compound	space group	method	mean plasma frequency [eV]
HfZrC2	I4mm	ML-r2SCAN, from the Fermi surface	3.26